Estimates, from a fitted model

For each compound: ML-estimated elastic constant C33 [GPa]; ML-estimated room-temperature thermal conductivity [W/m·K]
NaLi3Cr2O8 | 90, 2.71
Al0.72Sc0.28N | 250, 10.9
Sr2Mg2C5O13 | 90, 3.00
Rb3MnBr5 | 29, 0.78
Mo4WSe10 | 54, 24.3